Rough figures, taken from calculations and perturbed at random

| Compound | Space group | System | Theory | Remark | Result |
|---|---|---|---|---|---|
| 4H-carborundum | - | S_C–B_C center | approximate HSE06 | - | charge-state transition level (0/-1) referenced to the VBM 2.7 eV |
| monoclinic hafnium(IV) oxide | - | F_i–Lu_Hf center | approximate HSE06 | the host may rearrange around Lu_Hf–F_i(-1); Lu_Hf–F_i can rearrange into a lower defect | charge-state transition level (-1/-2) referenced to the VBM 1.28 eV |
| elemental silicon (Si) | - | vacancy-mediated tellurium diffusion on the silicon sublattice, q=0, unpaired electrons: 2 | approximate r2SCAN | If the spin changes on the way, to 0 unpaired electrons, the barrier in r2SCAN could be as low as 1.95 eV; If the spin changes on the way, to 0 unpaired electrons, the barrier in HSE06 could be as low as 1.97 eV | ΔEm for 3D migration 2.11 eV |
| aluminium nitride (AlN) | - | Mg_Al–Ge_Al center | approximate HSE06 | - | charge-state transition level (+1/0) referenced to the VBM 0.11 eV |
| hexagonal lanthanum sesquioxide | - | N_O–Ge_La center | approximate HSE06 | the host may rearrange around N_O(+1) | binding energy Eb ((Ge_La-N_O)^{+2} formed from Ge_La^{+1} + N_O^{+1}, positive if bound) 0.94 eV |
| indium gallium zinc oxide (InGaZnO4) | P2/m | Va_In–Sn_In center, ordered alloy | approximate HSE06 | the host may rearrange around v_In(0) | binding energy Eb (neutral pair from neutral constituents, positive if bound) 1.98 eV |
| BN | F-43m | C on N's site next to interstitial H | approximate HSE06 | - | binding energy Eb (Fermi energy at the conduction band edge, positive if bound) -0.39 eV |
| magnesium monoxide (MgO) | - | gallium interstitial migration, q=+1 | approximate r2SCAN | - | ΔEm for 3D migration 1.06 eV |
| β-Si3N4 | P63/m | interstitial H next to interstitial O | approximate HSE06 | - | binding energy Eb (neutral pair from neutral constituents, positive if bound) 3.31 eV |
| gallium monophosphide (GaP) | - | magnesium interstitial migration, q=+2 | approximate HSE06 | - | ΔEm for 3D migration 0.74 eV |
| α-quartz SiO2 | P3221 | Al on Si's site next to interstitial H | approximate HSE06 | Al_Si–H_i(-2) is lower with its parts further apart | binding energy Eb ((Al_Si-H_i)^{-2} formed from Al_Si^{-1} + H_i^{-1}, positive if bound) -1.3 eV |
| bixbyite yttrium sesquioxide | - | vacancy-mediated sulfur diffusion on the oxygen sublattice, q=0 | approximate HSE06 | At the highest saddle the closed shell isn't the lowest electronic state | ΔEm for 3D migration 2.78 eV |
| cubic scandium sesquioxide | Ia-3 | Va_Sc–Al_Sc center | approximate HSE06 | the host may rearrange around Al_Sc–v_Sc(+2); the host may rearrange around v_Sc(+2); a lower state of v_Sc(+2) may be missing | binding energy Eb ((Al_Sc-Va_Sc)^{+2} formed from Al_Sc^{0} + Va_Sc^{+2}, positive if bound) 0.23 eV |
| hafnium zirconate (HfZrO4) | Pc | Va_Zr–F_O center, ordered alloy | approximate HSE06 | the host may rearrange around F_O–v_Zr(0); F_O–v_Zr can rearrange into a lower defect; the host may rearrange around v_Zr(-1); v_Zr can rearrange into a lower defect | binding energy Eb ((F_O-Va_Zr)^{0} formed from F_O^{+1} + Va_Zr^{-1}, positive if bound) 1.21 eV |
| β-Ga2O3 | C2/m | N on O's site next to Ti on Ga's site | approximate HSE06 | - | binding energy Eb (neutral pair from neutral constituents, positive if bound) 1.47 eV |
| bixbyite In2O3 | Ia-3 | F on O's site next to Si on In's site | approximate HSE06 | - | binding energy Eb ((F_O-Si_In)^{+2} formed from F_O^{+1} + Si_In^{+1}, positive if bound) 0.26 eV |